Machine-learning estimates, not calculations

zinc-blende SiGe, Ni substituting for Si beside B at a Ge site, an ordered alloy | estimated HSE06 (remark: shallow levels aren't counted) | ε(-1/-2) above the valence band maximum 0.84 eV
monoclinic HfO2 in P21/c, nearest-neighbour pair of Co at an interstitial site and an extra H atom between lattice sites | ML-estimated HSE06 (remark: shallow levels aren't counted) | ε(+4/+3) above the valence band maximum 1.14 eV